These calculated values have been blurred a little, so none is exact.

This section concerns the Pt₃Sn(111)/monolayer GeSe junction (remark: the sheet didn't stay whole), whose rigid work of separation in approximate r²SCAN+rVV10 is 1.80 J m⁻².
With exchange and correlation described by approximate hybrid DFT (HSE06), the energy of segregation from the germanium interior to the interface for N in place of Ge or Si at the interface of Si0.5Ge0.5 on Ge(001) (1.55×10¹⁴ per cm²) (remark: another sort of site lies lower; the alloy is an ordered stand-in) is about -0.61 eV.
Approximate DFT (r2SCAN) puts the metastable ε(2+/3+) − Ev for N on O's site next to a vacancy of O in HfO2 (Pca21) (remark: a level of N_O–v_O may be missing) at 1.10 eV.
At the approximate DFT (r2SCAN) level, the dopant energy at the interface relative to that in bulk GaN for substitutional S on the N site at the Al₀.₂₅Ga₀.₇₅N/GaN(0001) interface (2.85×10¹⁴ per cm²) is -0.02 eV.
Checked the approximate DFT (r2SCAN) upper bound to the energy barrier for 2D migration in the (0 0 1) plane for As migration by the interstitial mechanism in InGaZnO4 (P2/m, ordered crystalline, charge +3) and got about 1.89 eV.
